Estimates, from a fitted model

Columns: ML-estimated atomic volume Ω [Å³ per atom]; ML-estimated bulk modulus B [GPa]; ML-estimated thermal expansion coefficient [10⁻⁶/K]; ML-estimated thermal conductivity [W/m·K]
NiCaPHO5 (P212121) is 10.36 96 11.9 3.05
Tl2P2OsMo2O14 (Pbcn) is 14.89 39.3 13.0 1.70
Ca2Ru5O9 (calcium ruthenium oxide) (P4/mmm) is 10.80 198 9.3 6.4
GdRbSiSe4 is 29.0 24.5 18.8 0.90
Na2Sn2S5 (sodium tin sulfide) is 23.5 30.7 19.4 1.20
ordered AlI2.25Br0.75 is 40.1 8.2 30.1 0.90
ordered Ge0.5Sn0.5Rh is 16.01 154 13.1 11.3
Li2WO6K4 is 15.98 41.1 24.7 1.21
Al5H13C15S7 is 14.51 10.4 22.4 4.47
La4GaAlS9 (lanthanum gallium aluminum sulfide) is 23.7 64 12.1 1.28
Te0.85Ir0.15Cl4 is 29.4 11.1 31.2 0.71
Rb2SeBr6 is 32.4 16.1 40.7 0.56
V2Co5Cl2O10 is 12.97 87 10.5 3.29
CdCl4H8NiO4 (P-1) is 12.87 24.5 24.0 1.40
Cs3Ir2O6 (R-3) is 19.48 54 19.1 1.52
EuPtBi (P63/mmc) is 25.6 74 14.1 5.7
NbFe2Ge (niobium iron germanide) is 12.98 198 10.1 15.4
Y5Pt2S2 (yttrium platinum sulfide) is 22.7 96 12.2 4.13
ZrFeN2 (zirconium iron nitride) is 11.22 199 8.9 10.4
ErCuSb2 is 22.1 75 14.8 21.1
RbInO2 (rubidium indium oxide) is 15.44 97 13.3 4.19
CaBrN (P4/nmm) is 21.6 31.5 25.5 3.15
CdMg2B2O6 is 10.21 120 8.4 4.10
In4KMnO8 is 13.26 143 9.7 4.40
AlLaCa3Se4Br4 is 28.2 31.7 19.0 0.56
Sr3Sm2Fe4O12 (strontium samarium iron oxide) is 12.65 143 10.8 3.56
Rb2LiSmI6 (rubidium lithium samarium iodide) is 41.8 13.0 38.2 0.411
Rb6NaSi4Te3O20F is 15.37 64 17.7 1.26
Cd0.8338Hg0.1472Fe0.016Co0.004S is 24.8 60 3.4 2.29
ZnCr2Ga2Te7 is 28.3 36.6 10.6 1.38
H4O6SBr2 is 13.66 15.3 37.4 1.06
GeZn2Se4 is 23.8 44.7 9.9 2.66